All values below are estimates from a machine-learned model of what the named method would give, not calculations or measurements. Some random noise has been added.

The impurity-modified work of separation for a layer of TiN(001) on a substrate of ZrO<sub>2</sub>(100) (polar orthorhombic hafnia type) with nitrogen at a dose of 7.8e14 cm^-2 sandwiched between them (remark: this method failed a lab check: a work of adhesion's change between two substrates), according to ML-predicted r2SCAN+rVV10, is 1.8 J m⁻².
ML-predicted HSE06 hybrid DFT | Cu on Ga's site next to Si on P's site in zinc-blende GaP (F-43m) | pair binding energy for neutral pair from neutral constituents (> 0 is attractive) | about 0.4 eV
According to ML-predicted r2SCAN meta-GGA, the segregation energy for interstitial copper at the interface that Ge(111) forms with Er<sub>5</sub>Si<sub>3</sub> (remark: an idealized interface) equals about -1.7 eV.
For single-layer MoTe<sub>2</sub> containing an extra hydrogen atom on the monolayer and one bismuth atom in place of a host Te atom as nearest neighbours, ML-predicted HSE06 hybrid DFT gives the pair stabilization energy (energy saved by combining two neutral defects into a neutral complex) as about 1.4 eV.
Modelling C-terminated ζ-Fe2N-structured W<sub>2</sub>C(110) coated with Mo(110), with a sheet density of 3.8e14 carbon atoms per cm² at the boundary (remark: this method has passed no lab check, and failed one on pairs that react) with ML-predicted r2SCAN+rVV10, one finds that the relaxed work of adhesion is 3.9 J m⁻².
Using ML-predicted HSE06 hybrid DFT, we find that the binding energy (positive if they attract) (between neutral defects) for a Sᵢ-Ni(Al) pair in AlN is 3.8 eV.
We report the ML-predicted HSE06 hybrid DFT Eb (neutral defects, positive = bound) for arsenic on the selenium site complexed with boron on the zinc site in ZnSe as 2.6 eV.
The ML-predicted HSE06 hybrid DFT prediction for the E_bind (neutral pair from neutral constituents, positive means attraction) of the N_O–Co_i pair in bixbyite In2O3 (Ia-3, no. 206) is 2.8 eV.
Here the relaxed separation energy per unit area for the Au(001)/anti-CdI2-structured Nb<sub>2</sub>C(01-12) interface after the addition of 3.5 atoms/nm² of boron (remark: this method has passed no lab check, and failed one on pairs that react) is given by ML-predicted r2SCAN+rVV10 as 3.6 J m⁻².
Note on a Br-for-O substitution neighboring interstitial Ti (Br_O–Ti_i) in monoclinic HfO2 (P2_1/c, No. 14): E_b for neutral defects (positive means attraction) with ML-predicted HSE06 hybrid DFT is -0.8 eV.
ML-predicted r2SCAN meta-GGA predicts the bulk-to-interface transfer energy (dopant energy at the best interface site minus that in the semiconductor) for an extra sulfur atom between lattice sites located at the Ge(110)/Mo boundary (remark: an idealized interface) to be -2.43 eV.
Within ML-predicted r2SCAN+rVV10, the work of separation (relaxed separated slabs minus the joined interface, per unit area, with the impurity on its preferred side) for NiAl(110) on CrB-structured VB(101) with 10.4 atoms/nm² of boron between them (remark: this method has passed no lab check, and failed one on pairs that react) comes to 3.7 J m⁻².
At the ML-predicted HSE06 hybrid DFT level, the interstitial trapping energy (energy before capture minus energy after, neutral charge states throughout) for a vacancy decorated with one Bi on adjacent substitutional sites in diamond cubic Si (Fd-3m) after capturing an extra nitrogen atom between lattice sites is 3.4 eV.
